At the ML-PBEsol level, Ta4Hf2N in Fd-3m, #227 shows an intrinsic resistivity at 300 K of 134 uOhm cm.
At the ML-RPBE level, the (100) surface of Fe2BiO in P21/m shows an adsorption energy of atomic oxygen at the GGA-RPBE level of 0.53 eV.
According to ML-r2SCAN and r2SCAN+rVV10, Ba4HfTe6 in R-3c, #167 has a static εr of 16.1.
At the ML-r²SCAN level, a neutral O vacancy in BaCa(O2)2 in C2/m, #12 (oxygen-rich environment) shows a formation energy of 0.43 eV.
According to ML-r2SCAN with hybrid band edges, amorphous Sn0.8In0.2O1.9 on GaN (remark: a learned potential made the glass; this method failed a lab check) has a conduction band step from GaN to Sn0.8In0.2O1.9 of -1.25 eV.
At the ML-r²SCAN level, CsTl2CaF5 in Immm, #71 shows an effective hole mass of 1.96 m₀.
At the ML-r²SCAN level, Y3Ni on a ZrO2 substrate (remark: a learned potential made the glass) shows a W_sep (unrelaxed) of 4.44 J/m^2.
At the ML-DD-RSH-CAM level, a substitutional Si impurity at the Ga site in GaAl7O12 in R-3, #148 (remark: further charges may be stable) shows a charge-state transition level (+1/0) referenced to the VBM of 8.24 eV.